Output of a DFT surrogate for known or invented materials.

When amorphous Ta28Zn26Ga25In21 oxide is calculated with ML-r2SCAN+rVV10 (remark: a learned potential made the glass), the density ρ is 6.69 g/cm^3.
We ran ML-r2SCAN+rVV10 on amorphous Ga52Hf22Pb22Sn4 oxide (remark: a learned potential made the glass) and found that its density ρ is 7.05 g/cm^3.
We ran ML-r2SCAN+rVV10 on Hf0.86P0.08Al0.06O2.01 glass (remark: a learned potential made the glass) and found that its density ρ is 8.54 g/cm^3.
We ran ML-r2SCAN+rVV10 on Hf0.41Al0.31Ti0.28O1.845 glass (remark: a learned potential made the glass) and found that its density ρ is 6.33 g/cm^3.
When Pb0.48Al0.45Lu0.07O1.26 glass is calculated with ML-r2SCAN+rVV10 (remark: a learned potential made the glass), the density ρ is 6.57 g/cm^3.
We ran ML-r2SCAN+rVV10 on amorphous In55As29Zr16 oxide (remark: a learned potential made the glass) and found that its density ρ is 5.89 g/cm^3.
We ran ML-r2SCAN+rVV10 on Al0.51Si0.28W0.21O1.955 glass (remark: a learned potential made the glass) and found that its density ρ is 3.69 g/cm^3.
We ran ML-r2SCAN+rVV10 on SiMgOxNy glass (Si:Mg = 65:35, O:N = 85:15) (remark: a learned potential made the glass) and found that its density ρ is 2.71 g/cm^3.